Rough figures, taken from calculations and perturbed at random

approximate DFT-r2SCAN run on GaN (P6₃mc, No. 186), Snᵢ migration, wurtzite, 4+ charge state (remark: In r2SCAN a form with the displaced host atom further from the guest, or the host further rearranged, lies up to 0.5 eV below the lowest compact form) finished: migration barrier (within the (0 0 1) plane) = 1.87 eV
approximate DFT-HSE06 run on beta-Si3N4 (P63/m), Mg on Si's site next to P on Si's site finished: binding energy (positive if they attract) (Mg_Si(-2) + P_Si(+1) → Mg_Si–P_Si(-1)) = 1.76 eV
approximate DFT-HSE06 run on wurtzite AlN (P63mc), Li on Al's site next to interstitial H finished: binding energy (positive if they attract) (Li_Al(-1) + H_i(+1) → Li_Al–H_i(0)) = 1.86 eV
approximate DFT-HSE06 run on cubic In₂O₃, Si at the In position complexed with Ga at the In position finished: binding energy (positive if they attract) (Ga_In(+1) + Si_In(+1) → Ga_In–Si_In(+2)) = 0.53 eV
approximate DFT-r2SCAN run on LaAlO₃ (R3̄c, No. 167), Asᵢ migration, rhombohedral, 3+ charge state (remark: At the highest saddle the closed shell isn't the lowest electronic state) finished: migration barrier (in all three dimensions) = 1.5 eV
approximate DFT-r2SCAN run on SnO (P4/nmm, No. 129), Cuᵢ migration, tetragonal, 1+ charge state finished: migration barrier (within the (0 0 1) plane) = 0.7 eV
approximate DFT-HSE06 run on zinc-blende GaP, P vacancy defect complexed with Si at the Ga position (remark: Si_Ga–v_P can rearrange into a lower defect; v_P can rearrange into a lower defect) finished: binding energy (positive if they attract) (between neutral defects) = 1.57 eV
approximate DFT-HSE06 run on hexagonal BN, N antisite on the B site complexed with a B antisite on the N site finished: transition level below conduction band (0/-2) = 2.4 eV